# Properties predicted by machine learning for possibly hypothetical materials (not first-principles results)

At the ML-r2SCAN+rVV10 level, the tetragonal Sr2ZnN2 (001)/trigonal La2O3 (0001) interface (remark: this method failed a lab check) shows a work of separation of 0.81 J/m². At the ML-r2SCAN+rVV10 level, the orthorhombic SrHfO3 (010)/orthorhombic CaSO4 (001) interface (remark: this method failed a lab check) shows a work of separation of 0.84 J/m². According to ML-r2SCAN+rVV10, P42/mnm IrO2(100) on I4/m Nb21S8(100) (remark: this method failed a lab check) has a work of separation of 4.86 J/m². At the ML-r2SCAN+rVV10 level, the TiO2 (100) (P42/mnm)/rhombohedral CdCl2 (0001) interface (remark: this method failed a lab check) shows a work of separation of 0.20 J/m². According to ML-r2SCAN+rVV10, P42/mnm MoO2(100) on Pnma GeS(100) (remark: this method failed a lab check) has a work of separation of 0.28 J/m². At the ML-r2SCAN+rVV10 level, the B2 NdZn (110)/body-centered cubic Ta (100) interface (remark: this method failed a lab check) shows a work of separation of 2.86 J/m². According to ML-r2SCAN+rVV10, Imma BaAg2(011) on F-43m SiGe(110) (remark: this method failed a lab check) has a work of separation of 1.56 J/m². According to ML-r2SCAN+rVV10, the hexagonal AlN (11-20)/B1 CdO (100) interface, fit 2 (remark: this method failed a lab check) has a work of separation of 1.78 J/m². At the ML-r2SCAN+rVV10 level, Fm-3m Th(100) on Pnma Sr3SiO(100) (remark: this method failed a lab check) shows a work of separation of 0.95 J/m². According to ML-r2SCAN+rVV10, the trigonal Te (10-10)/cubic RbF (100) interface (remark: this method failed a lab check) has a work of separation of 0.18 J/m². At the ML-r2SCAN+rVV10 level, I-42d MgGeAs2(110) on Immm CsS(101), fit 4 (remark: this method failed a lab check) shows a work of separation of 0.48 J/m². At the ML-r2SCAN+rVV10 level, the tetragonal TiAl3 (001)/hexagonal MoSe2 (0001) interface, fit 2 (remark: this method failed a lab check) shows a work of separation of 1.02 J/m².